{"formula": "CaSc3Ni intermetallic", "sg": "Cmmm, No. 65", "xc": "ML-DFT (r2SCAN)", "elastic modulus c44 [GPa]": 21.4}
{"formula": "tin platinum germanide (Sn2Pt3Ge)", "sg": "P63/mmc, No. 194", "xc": "ML-DFT (r2SCAN)", "optical reflectivity R at 550 nm [%]": 58.1}
{"formula": "Ba2CoGa8 intermetallic", "sg": "P4/mmm, No. 123", "xc": "ML-DFT (r2SCAN)", "elastic modulus c13 [GPa]": 25}
{"formula": "CaCuIn3 intermetallic", "sg": "R3, No. 146", "xc": "ML-DFT (r2SCAN)", "density [g/cm3]": 6.23}